InBr2ClO9 (space group P6122) was studied in ML-DFT (r2SCAN), where its vibrational free energy at 100 K equals 73.3 meV per atom. Within ML-DFT (r2SCAN), RhZnRbF6 (space group P-31c, no. 163) is found to have a vibrational free energy at 100 K of 44.3 meV per atom. RuPd2Tb2 (space group P4/mbm, no. 127) was studied in ML-DFT (r2SCAN), where its vibrational free energy at 100 K equals 13.0 meV per atom. Within ML-r2SCAN+rVV10, Ra2OS (space group Pmn2_1, no. 31) is found to have a vibrational free energy at 100 K of 17.8 meV per atom. Within ML-r2SCAN+U, Ca6GaBRh2O12 (space group R-3c, no. 167) is found to have a vibrational free energy at 100 K of 67.8 meV per atom. Within ML-r2SCAN+rVV10, GeTe (space group R3m, no. 160) is found to have a vibrational free energy at 100 K of 11.6 meV per atom. Al2GaRu3N4O8 (space group Amm2) was studied in ML-DFT (r2SCAN), where its vibrational free energy at 100 K equals 84.7 meV per atom. Within ML-DFT (r2SCAN), BeZn4Se5 (space group I-4m2, no. 119) is found to have a vibrational free energy at 100 K of 29.9 meV per atom.